{"compound": "(Ga₂O₃)₀.₂₉₁(SnO₂)₀.₅₀₇(In₂O₃)₀.₂₀₁ glass", "method": "ML-r²SCAN+rVV10", "remark": "a learned potential made the glass", "formation energy per atom (E_form) [eV atom⁻¹]": -1.85}
{"compound": "La₀.₅₆Zr₀.₃₄Si₀.₁O₀.₆₈₈N₀.₆₈₈ glass", "method": "ML-r²SCAN+rVV10", "remark": "a learned potential made the glass", "formation energy per atom (E_form) [eV atom⁻¹]": -2.57}
{"compound": "(Al₂O₃)₀.₃₄(SiO₂)₀.₄₃₁(ZrO₂)₀.₁₈₁(B₂O₃)₀.₀₄₉ glass", "method": "ML-r²SCAN+rVV10", "remark": "a learned potential made the glass", "formation energy per atom (E_form) [eV atom⁻¹]": -3.12}
{"compound": "amorphous Ba77K23 oxide", "method": "ML-r²SCAN+rVV10", "remark": "a learned potential made the glass", "formation energy per atom (E_form) [eV atom⁻¹]": -2.46}
{"compound": "(HfO₂)₀.₈₄₇(TiO₂)₀.₁₃₃(Al₂O₃)₀.₀₂ glass", "method": "ML-r²SCAN+rVV10", "remark": "a learned potential made the glass", "formation energy per atom (E_form) [eV atom⁻¹]": -3.66}
{"compound": "(SnO₂)₀.₆(ZrO₂)₀.₄ glass", "method": "ML-r²SCAN+rVV10", "remark": "a learned potential made the glass", "formation energy per atom (E_form) [eV atom⁻¹]": -2.50}
{"compound": "amorphous Si43Sn39Al18 oxide", "method": "ML-r²SCAN+rVV10", "remark": "a learned potential made the glass", "formation energy per atom (E_form) [eV atom⁻¹]": -2.45}
{"compound": "Ba₀.₄₂Al₀.₃₄Y₀.₁₅Zr₀.₀₉O₀.₄₅₉N₀.₅₈₄ glass", "method": "ML-r²SCAN+rVV10", "remark": "a learned potential made the glass", "formation energy per atom (E_form) [eV atom⁻¹]": -2.13}
{"compound": "non-crystalline Fe₇₈Co₄B₁₃C₅ (at.%)", "method": "ML-r2SCAN meta-GGA", "remark": "a learned potential made the glass", "formation energy per atom (E_form) [eV atom⁻¹]": 0.10}
{"compound": "amorphous W62Al29Pt9", "method": "ML-r2SCAN meta-GGA", "remark": "a learned potential made the glass", "formation energy per atom (E_form) [eV atom⁻¹]": 0.13}
{"compound": "(In₂O₃)₀.₇₃(Ga₂O₃)₀.₂₇ glass", "method": "ML-r²SCAN+rVV10", "remark": "a learned potential made the glass", "formation energy per atom (E_form) [eV atom⁻¹]": -1.83}
{"compound": "Si₂₂As₃₁Te₄₇ glass (at.%)", "method": "ML-r²SCAN+rVV10", "remark": "a learned potential made the glass", "formation energy per atom (E_form) [eV atom⁻¹]": 0.06}
{"compound": "K₀.₅₄Ti₀.₄₆O₀.₆₂N₀.₃₈ glass", "method": "ML-r²SCAN+rVV10", "remark": "a learned potential made the glass", "formation energy per atom (E_form) [eV atom⁻¹]": -2.10}
{"compound": "amorphous Ni59Co19B22", "method": "ML-r2SCAN meta-GGA", "remark": "a learned potential made the glass", "formation energy per atom (E_form) [eV atom⁻¹]": -0.04}
{"compound": "non-crystalline W₇₄Ir₂₆ (at.%)", "method": "ML-r2SCAN meta-GGA", "remark": "a learned potential made the glass", "formation energy per atom (E_form) [eV atom⁻¹]": 0.21}
{"compound": "non-crystalline Ni₈₆Mo₁₀B₄ (at.%)", "method": "ML-r2SCAN meta-GGA", "remark": "a learned potential made the glass", "formation energy per atom (E_form) [eV atom⁻¹]": 0.11}
{"compound": "Ge₂₉Sb₂₀Te₂₈S₂₃ glass (at.%)", "method": "ML-r²SCAN+rVV10", "remark": "a learned potential made the glass", "formation energy per atom (E_form) [eV atom⁻¹]": -0.04}
{"compound": "amorphous Al55Ni25Ti20 oxynitride with 47% N", "method": "ML-r²SCAN+rVV10", "remark": "a learned potential made the glass", "formation energy per atom (E_form) [eV atom⁻¹]": -2.05}
{"compound": "(ZrO₂)₀.₈₅₃(HfO₂)₀.₁₃₂(Na₂O)₀.₀₁₅ glass", "method": "ML-r²SCAN+rVV10", "remark": "a learned potential made the glass", "formation energy per atom (E_form) [eV atom⁻¹]": -3.65}
{"compound": "(In₂O₃)₀.₃₂₅(ZrO₂)₀.₂₅₂(GeO₂)₀.₂₅₂(WO₃)₀.₁₇₂ glass", "method": "ML-r²SCAN+rVV10", "remark": "a learned potential made the glass", "formation energy per atom (E_form) [eV atom⁻¹]": -2.22}
{"compound": "amorphous Ga73Ca27 oxynitride with 18% N", "method": "ML-r²SCAN+rVV10", "remark": "a learned potential made the glass", "formation energy per atom (E_form) [eV atom⁻¹]": -2.04}
{"compound": "Cu₇₂P₅N₂₃ glass (at.%)", "method": "ML-r2SCAN meta-GGA", "remark": "a learned potential made the glass", "formation energy per atom (E_form) [eV atom⁻¹]": 0.30}
{"compound": "Ti₇₄Al₂₃N₃ glass (at.%)", "method": "ML-r2SCAN meta-GGA", "remark": "a learned potential made the glass", "formation energy per atom (E_form) [eV atom⁻¹]": -0.20}
{"compound": "amorphous Ta46Se31Sn23 oxide", "method": "ML-r²SCAN+rVV10", "remark": "a learned potential made the glass", "formation energy per atom (E_form) [eV atom⁻¹]": -2.23}
{"compound": "Si₀.₆₃Ba₀.₂₄B₀.₁₃O₁.₁₃N₀.₃₇₇ glass", "method": "ML-r²SCAN+rVV10", "remark": "a learned potential made the glass", "formation energy per atom (E_form) [eV atom⁻¹]": -2.53}
{"compound": "amorphous Cu61Ti13B19Ni7", "method": "ML-r2SCAN meta-GGA", "remark": "a learned potential made the glass", "formation energy per atom (E_form) [eV atom⁻¹]": -0.04}
{"compound": "amorphous Fe68Ca32 oxynitride with 55% N", "method": "ML-r²SCAN+rVV10", "remark": "a learned potential made the glass", "formation energy per atom (E_form) [eV atom⁻¹]": -1.20}
{"compound": "Al₀.₇₆P₀.₂₄O₁.₅₈₈N₀.₁₀₁ glass", "method": "ML-r²SCAN+rVV10", "remark": "a learned potential made the glass", "formation energy per atom (E_form) [eV atom⁻¹]": -2.89}
{"compound": "Si₀.₉Mg₀.₁O₀.₈₃₄N₀.₇₁₁ glass", "method": "ML-r²SCAN+rVV10", "remark": "a learned potential made the glass", "formation energy per atom (E_form) [eV atom⁻¹]": -2.00}
{"compound": "Si₀.₆₆B₀.₂₇Ba₀.₀₇O₀.₈₄₂N₀.₆₃₅ glass", "method": "ML-r²SCAN+rVV10", "remark": "a learned potential made the glass", "formation energy per atom (E_form) [eV atom⁻¹]": -2.02}
{"compound": "(TiO₂)₀.₉₁(PbO)₀.₀₉ glass", "method": "ML-r²SCAN+rVV10", "remark": "a learned potential made the glass", "formation energy per atom (E_form) [eV atom⁻¹]": -3.18}
{"compound": "amorphous Bi52Nb48 oxide", "method": "ML-r²SCAN+rVV10", "remark": "a learned potential made the glass", "formation energy per atom (E_form) [eV atom⁻¹]": -2.22}